Surrogate-model predictions for materials that may not exist (not calculations)

We ran ML-r2SCAN+rVV10 on SiC(110) (zinc blende structure) with a Be(0001) overlayer (remark: this method failed a lab check) and found that its contact angle is 65 degrees. We ran ML-DD-r2SCANH with spin-orbit coupling on Na4Ga2S5 in P21/c, monoclinic and found that its excess of the least direct gap over the band gap by DD-r2SCANH is 0.000 eV. We ran ML-r2SCAN meta-GGA on PdIrSi2 in Pmc21, orthorhombic and found that its daylight through a 10 nm film is 28.3 %. When Gd2GaScO6 in P21/c is calculated with ML-HSE06 hybrid DFT, the volume is 11.7 Å³/atom.